Predictions of a model fitted to DFT for known or invented materials:

ML-HSE06 gives Y₄P₃Se (No. 139) an estimated band gap of 0.0 eV.
ML-GW (G₀W₀@r2SCAN) predicts that TlCrPa₂O₈ (No. 65) has an estimated band gap of 2.3 eV.
ML-G0W0 with spin-orbit coupling gives ordered Bi₂Te₀.₅S₂.₅ (No. 12) an estimated band gap of 0.6 eV.
ML-HSE06 gives FrCs₃Lu₈F₂₈ (No. 150) an estimated band gap of 8.3 eV.
ML-HSE06 predicts that Cu2BeSiO4 (R3) has an estimated band gap of 2.6 eV.
ML-HSE06 gives BaSn₂F₁₀ (No. 167) an estimated band gap of 7.2 eV.
ML-DD-RSH-CAM with spin-orbit coupling predicts that KLuMo₂O₈ (No. 60) has an estimated band gap of 7.1 eV.
ML-HSE06 gives C10H12N2O11Se2U (P-1) an estimated band gap of 3.8 eV.